Values estimated by a neural network for materials that may not exist (not first-principles results):

1. gallium oxide (011̄2) (R3̄c) on lithium cyanamide (101) (I4/mmm): ML-r2SCAN+rVV10 with HSE06 band edges valence band offset of the film with respect to the substrate -1.3 eV
2. La₀.₈Tm₀.₂O₁.₅ on top of gallium nitride: ML-r2SCAN with hybrid band edges (remark: a learned potential made the glass; this method failed a lab check; 4f levels left out) conduction band offset (CBO, barrier for electrons) 1.7 eV
3. CaZnSnN₂ (P2₁/c, No. 14): ML-DFT (r2SCAN) ε_elec from r2SCAN 7.8
4. KHf2VZn2Pt5 (P1), neutral Hf vacancy, Hf-rich: ML-DFT (r2SCAN) formation energy E_f 3.5 eV
5. Cs₂Te₂ (Pbam, No. 55): ML-HSEsol ε(0) 8
6. GdCr4SiB3O20 (I4/mcm): ML-DFT (PBEsol) bulk modulus B_0 48 GPa
7. CsHgSbSe₃ (P2₁/c, No. 14): ML-r2SCAN+rVV10 CBM effective mass 0.6 m0
8. CuMoSn₂ (Pnma, No. 62): ML-r2SCAN+rVV10 estimated energy band gap 0.0 eV